Machine-learning estimates, not calculations

[ML-estimated hybrid DFT (HSE06)] monoclinic HfO2 (space group P21/c), Ni on Hf's site next to W on Hf's site: binding energy Eb (energy released on pairing) for Ni_{Hf}′′ + W_{Hf}^• → (Ni_{Hf}-W_{Hf})′ = 0.67 eV